Crystal, Symmetry, Functional, Long-wavelength refractive-index anisotropy
monoclinic Hg₃VS₂F₆, C2/m, ML-r2SCAN+U shifted to the HSE06 gap, 0.19
monoclinic Ge₁₂H₂₀N₂OSi, P2₁, ML-r2SCAN+rVV10 shifted to the HSE06 gap, 0.08